# Surrogate-model predictions for possibly hypothetical materials

When a S vacancy (V_S) in CH₃NdO₇S in P4₃ (growth conditions giving the lowest defect formation energy) is calculated with ML-r2SCAN with HSE06 band edges (remark: further charges may be stable), the formation energy (E_F = E_g/2) is 5.16 eV.

When the (0001) surface of YScGe in P-62m is calculated with ML-DFT-r2SCAN, the electron work function is 3.13 eV.

When Sr₃ZrSe₅ in Pmma is calculated with ML-r2SCAN+rVV10, the compression modulus is 47.9 GPa.

When the (100) face of Si₇O₄N₆ in Cmc2₁ is calculated with ML-DFT-r2SCAN, the surface energy is 2.24 J/m^2.

When the orthorhombic BaH₂ (011)/orthorhombic MoO₃ (100) heterointerface is calculated with ML-r2SCAN+rVV10 with HSE06 band edges, the valence band step from MoO₃ to BaH₂ is 2.28 eV.

When a dilute H impurity in columbium is calculated with ML-DFT-r2SCAN, the impurity solution energy relative to its pure element is -0.14 eV.

We ran ML-HSE06+SOC on the Al₀.₇₅In₀.₂₅N/Zn₀.₇₅Mg₀.₂₅O interface on GaN(0001) (remark: this method failed a lab check) and found that its conduction band step from In₀.₂₅Al₀.₇₅N to Mg₀.₂₅Zn₀.₇₅O is -0.12 eV.

We ran an ML model of a dielectric-dependent hybrid+SOC on the LaGaO₃/AgNbO₃ interface on Ba₀.₅Pb₀.₅Zr₀.₅Sn₀.₅O₃(001) (remark: this method failed a lab check) and found that its valence band step from AgNbO₃ to LaGaO₃ is -0.68 eV.

We ran ML-r2SCAN+rVV10 on a-(SiO2)0.693(Ga2O3)0.307 (remark: a learned potential made the glass) and found that its energy of formation is -2.49 eV atom⁻¹.

When BiOCl monolayer in contact with Ca₂N is calculated with ML-r2SCAN+rVV10 with HSE06 band edges (remark: this method failed a lab check), the φ_Bn is -0.35 eV.

We ran ML-r2SCAN+rVV10 on ZrCoNi₂P in Pmm2 and found that its estimated energy gap is 0.00 eV.

When TlPbBiMg3La2O12 in R3 is calculated with ML-DFT-r2SCAN, the compression modulus is 138 GPa.

We ran ML-DFT-HSE06 on Ba₂Sr₃U₆Pb₅O₃₀ in R3̄m and found that its enthalpy of formation is -2.60 eV atom⁻¹.

We ran ML-r2SCAN with HSE06 band edges on Pd on Ga's site in Ga2O3 in C2/m (in the growth that favours it most) (remark: further charges may be stable) and found that its formation energy (E_F = E_g/2) is 0.62 eV.

We ran ML-DFT-r2SCAN on BaSc2Sb2 in I4/mmm and found that its compression modulus is 43.8 GPa.

When a dilute Mo impurity in scandium in P6₃/mmc is calculated with ML-DFT-r2SCAN, the impurity solution energy relative to its pure element is 1.03 eV.